- CoAl(110) bonded to ZnGa2O4(001): ML-r²SCAN+rVV10 with HSE06 band edges Ec − EF at the interface 0.67 eV
- Sn(100) bonded to Sr2TiO4(001): ML-r²SCAN+rVV10 with HSE06 band edges Ec − EF at the interface 0.33 eV